Q: What does ML-r²SCAN+rVV10 give for ThCaBr6 (Pmma, #51)?
A: The average electron effective mass is 13.9 mₑ.

Q: What does ML-r²SCAN+rVV10 give for Ag3Cd8LiB4S16 (P21, #4)?
A: The average electron effective mass is 0.270 mₑ.

Task: estimate the ML-r²SCAN result for Rb3K4AgBr8 (C2/m).
Answer: average electron effective mass 0.44 mₑ

Q: What does ML-r²SCAN give for GaYO3 (R3c, #161)?
A: The average electron effective mass is 0.42 mₑ.

Task: estimate the ML-r²SCAN+U result for MnCu2SiO6 (P21, #4).
Answer: average electron effective mass 5.1 mₑ

Q: What does ML-r²SCAN give for GaSr4PO8 (P21/c, #14)?
A: The average electron effective mass is 0.48 mₑ.

Q: What does ML-r²SCAN+rVV10 give for KCs3Se4 (Immm, #71)?
A: The average electron effective mass is 0.61 mₑ.

Task: estimate the ML-r²SCAN+rVV10 result for InSrTl2Cl5 (Cmc21, #36).
Answer: average electron effective mass 0.70 mₑ

Q: What does ML-HSE06 with spin-orbit coupling where it matters, over all directions give for SrGaSiH (P3m1)?
A: The average electron effective mass is 0.30 mₑ.

Task: estimate the ML-r²SCAN result for LuF3 (lutetium fluoride) (P-3c1, #165).
Answer: average electron effective mass 0.98 mₑ

Task: estimate the ML-r²SCAN+rVV10 result for NaGeP (R3m).
Answer: average electron effective mass 0.32 mₑ

Task: estimate the ML-r²SCAN+rVV10 result for CsCaInCl6 (P312).
Answer: average electron effective mass 1.01 mₑ

Task: estimate the ML-r²SCAN+rVV10 result for Al2Ga2CdSiSb6 (I-42d, #122).
Answer: average electron effective mass 0.141 mₑ

Q: What does ML-r²SCAN+U give for CoGeTeO6 (P-31c, #163)?
A: The average electron effective mass is 0.36 mₑ.

Q: What does ML-r²SCAN give for ZnSbP (P41212, #92)?
A: The average electron effective mass is 0.47 mₑ.

Q: What does ML-r²SCAN give for Ga7BiN8 (Cm, #8)?
A: The average electron effective mass is 0.31 mₑ.

Task: estimate the ML-r²SCAN+rVV10 result for PbLiRbS3 (Cmcm, #63).
Answer: average electron effective mass 0.36 mₑ

Task: estimate the ML-r²SCAN+rVV10 result for C6H10NNaGe9S (P-1, #2).
Answer: average electron effective mass 0.91 mₑ

Q: What does ML-r²SCAN+rVV10 give for C14H14FeO8 (P-1, #2)?
A: The average electron effective mass is 5.8 mₑ.

Q: What does ML-r²SCAN give for TaNb9O25 (I-4, #82)?
A: The average electron effective mass is 1.36 mₑ.

Task: estimate the ML-r²SCAN+rVV10 result for SbGaS3 (Ama2, #40).
Answer: average electron effective mass 0.59 mₑ

Task: estimate the ML-r²SCAN+U result for MoLiF6 (P-1, #2).
Answer: average electron effective mass 19.1 mₑ

Q: What does ML-r²SCAN give for SnCs (I41/acd, #142)?
A: The average electron effective mass is 0.60 mₑ.

Task: estimate the ML-r²SCAN result for VCl2·2H2O (C2/m).
Answer: average electron effective mass 2.39 mₑ